Properties predicted by machine learning for possibly hypothetical materials (not calculations)

Calculations on NaRuBr<sub>5</sub> [C2/c, #15] with ML-DFT-HSE06 yield a predicted E<sub>g</sub> of 1.25 eV.